{"compound": "I4/mmm VNi3 (101)/R-3m CsICl2 (01-12) interface", "method": "ML-r²SCAN+rVV10 with HSE06 band edges", "remark": "this method failed a lab check", "n-type Schottky barrier height [eV]": 1.79}
{"compound": "Pt3In5", "space_group": "I4/m", "method": "ML-r²SCAN", "ΔH_f [eV per atom]": -0.52}
{"compound": "Ge12Ir12RuO17", "space_group": "P4mm", "method": "ML-r²SCAN", "modulus of elasticity in shear [GPa]": 88}
{"compound": "double-layer SnTe2", "method": "ML-r²SCAN+rVV10", "remark": "this method failed a lab check", "separation work [J m-2]": 0.323}